Calculated results with some random noise added

Task: estimate the approximate HSE06 result for the complex formed by a carbon substitutional on oxygen and an indium substitutional on hafnium (C_O–In_Hf) in baddeleyite-type hafnium dioxide.
Answer: E_b (C_O^{••••} + In_Hf′ ⇌ (C_O–In_Hf)^{•••}, positive means attraction) 1.46 eV